Approximate values from a learned model (not calculations).

When TlAu₅Ag₄ [P4/mmm, tetragonal] is calculated with ML-r2SCAN, the ħω_p (intraband, unscreened) is 7.15 eV.
We ran ML-r2SCAN+SOC on Mn3SbAs2Se6Cl3 [P21212] and found that its k-linear spin-splitting coefficient of the valence band is 0.1121 eV Å.
We ran ML-r2SCAN on ScBa₂S₂ [R-3m, rhombohedral] and found that its 700–1350 nm absorption cross section per volume of a sphere in water in the small-particle limit is 16.9 μm²/μm³.
We ran ML-HSE06 on Zn3Ga4Cu4NiO12 [P-1] and found that its magnetic moment is 0.001 μB/atom.